Estimated by a model fitted to DFT

estimated HSE06 run on w-AlN, complex of the Sb_Al substitutional defect and the Cl-on-N substitution at nearest-neighbour separation finished: binding energy (positive if they attract) (Cl_N(0) + Sb_Al(-1) → Cl_N–Sb_Al(-1)) = 2.31 eV
ML-predicted HSE06 run on cubic BN, substitutional W on the B sublattice paired with a vacancy on the B site finished: binding energy (positive if they attract) (between neutral defects) = 6.55 eV
surrogate HSE06 run on zinc-blende ZnTe, Ni on Zn's site next to interstitial Na finished: binding energy (positive if they attract) (Ni_Zn(-1) + Na_i(+1) → Ni_Zn–Na_i(0)) = 0.46 eV
surrogate HSE06 run on HfO2 (space group Pca21), phosphorus in place of one oxygen atom next to a vacancy on the hafnium site finished: binding energy for E_F pinned at the conduction band's bottom = 0.12 eV
surrogate HSE06 run on 4H-SiC (space group P63mc), interstitial Mn atom paired with Be occupying one Si site at nearest-neighbour distance finished: binding energy of the pair in charge state -1 = 2.4 eV
surrogate HSE06 run on wurtzite BeO, substitutional strontium on the beryllium sublattice next to a Cu_i interstitial finished: binding energy of the neutral pair = 0.81 eV
ML-HSE06 run on HfZrO4 (space group Pc), F interstitial beside Sr in place of one Zr atom, an ordered alloy finished: fixed-charge binding energy for Sr_Zr(0) + F_i(-1) → Sr_Zr–F_i(-1) = 1.74 eV
estimated HSE06 run on diamond cubic Si, single Al atom replacing Si and an empty Si lattice site side by side finished: energy gain upon Al_Si(-1) + v_Si(0) → Al_Si–v_Si(-1) = 1.2 eV
estimated HSE06 run on In0.5Ga0.5As, with In and Ga in alternate (001) planes (the real alloy is mostly random), Cr_i defect adjacent to Zn substituting for In finished: complex binding energy with E_F at the conduction band's bottom = 0.54 eV
ML-estimated HSE06 run on diamond-cubic Ge (space group Fd-3m), Sn_Ge substitutional defect and an extra F atom between lattice sites on neighbouring sites finished: binding energy of the complex formed via Sn_Ge(0) + F_i(+1) → Sn_Ge–F_i(+1) = -0.02 eV
ML-predicted HSE06 run on monoclinic ZrO2 (space group P21/c), Nb on Zr's site next to Zn on Zr's site finished: reaction energy gain for Nb_Zr(+1) + Zn_Zr(-2) → Nb_Zr–Zn_Zr(-1) = 0.63 eV
ML-HSE06 run on wurtzite GaN, Li_Ga-Cr_i pair finished: binding energy evaluated at mid-gap = 3.44 eV
ML-estimated HSE06 run on bulk 2H-WS2, O-on-S substitution immediately neighbouring substitutional Ti on the W site finished: binding energy associated with O_S(0) + Ti_W(-2) → O_S–Ti_W(-2) = 0.29 eV
ML-predicted HSE06 run on zinc-blende SiGe, P on Ge's site next to interstitial Co, an ordered alloy finished: complex binding energy for total charge +1 = 0.08 eV
estimated HSE06 run on cubic CdTe, Fe_i defect with Ti at a site normally held by Cd as its nearest neighbour finished: pair binding energy (Ti_Cd(+2) + Fe_i(+1) → Ti_Cd–Fe_i(+3)) = -0.56 eV
ML-predicted HSE06 run on hexagonal La2O3, Be-on-La substitution immediately neighbouring the Be_i defect finished: E_B (neutral) = 3.49 eV
surrogate HSE06 run on ZrSiO4 (space group I41/amd), complex of substitutional Mg on the Si sublattice and a H interstitial finished: neutral binding energy = 5.52 eV
surrogate HSE06 run on bulk 2H-WSe2, Ta atom occupying a W site beside Cd at a W site finished: binding energy of the complex formed via Cd_W(-2) + Ta_W(-1) → Cd_W–Ta_W(-3) = -0.89 eV
ML-HSE06 run on hafnon, HfSiO4, vacancy of Si next to interstitial Cl finished: fixed-charge binding energy for v_Si(-3) + Cl_i(+1) → v_Si–Cl_i(-2) = 4.76 eV
ML-estimated HSE06 run on diamond (C), Te in place of one C atom beside Mg substituting for C finished: complex binding energy with E_F at the valence band's top = 2.93 eV
ML-predicted HSE06 run on alpha-Al2O3 (space group R-3c), nearest-neighbour pair of one Be atom in an interstitial position and a single Y atom replacing Al finished: charge-neutral pair binding energy = 0.48 eV
estimated HSE06 run on periclase (MgO), Hf_Mg-Se_O pair finished: E_B (neutral) = 0.56 eV
estimated HSE06 run on fluorite CeO2, Se_O-Co_i complex finished: binding energy for all-neutral constituents = 0.44 eV
ML-predicted HSE06 run on alpha-SnO (space group P4/nmm), nearest-neighbor pair of a Sb_Sn substitution and Na in place of one Sn atom finished: Fermi-level-dependent binding energy at the conduction band's bottom = 0.29 eV
surrogate HSE06 run on bixbyite In2O3 (space group Ia-3), Na at a site normally held by In paired with substitutional Ag on the In site at nearest-neighbour distance finished: binding energy (positive if they attract) (Ag_In(0) + Na_In(0) → Ag_In–Na_In(0)) = 1.21 eV
ML-estimated HSE06 run on rhombohedral perovskite LaAlO3, Mo on Al's site next to Zr on Al's site finished: complex binding energy for total charge +2 = 0.01 eV
surrogate HSE06 run on β-Ga2O3 (space group C2/m), 1NN complex of the Sr_Ga substitutional defect with S at a site normally held by O finished: binding energy (attraction positive) for S_O(+4) + Sr_Ga(-1) → S_O–Sr_Ga(+3) = 2.11 eV
ML-estimated HSE06 run on zinc-blende InP (space group F-43m), P_In substitution beside a Ge atom occupying an In site finished: neutral binding energy = 0.2 eV
ML-predicted HSE06 run on zinc-blende BAs, B vacancy and the Cr interstitial on neighbouring sites finished: complex binding energy, v_B(-2) + Cr_i(0) → v_B–Cr_i(-2) = 2.56 eV
surrogate HSE06 run on sinoite (Si2N2O), nearest-neighbour configuration of Cu on the Si sublattice and Li on the Si sublattice finished: binding energy, neutral complex from neutral partners = 1.61 eV
ML-HSE06 run on crystalline InGaZnO4, with Ga and Zn ordered in rows, Al at a site normally held by In adjacent to Ga occupying one Zn site finished: binding energy evaluated at the conduction band's bottom = 0.04 eV
ML-estimated HSE06 run on zincite (ZnO), F_i-Zn_i pair finished: binding energy (positive if they attract) (Fermi level at the conduction band's bottom) = 1.45 eV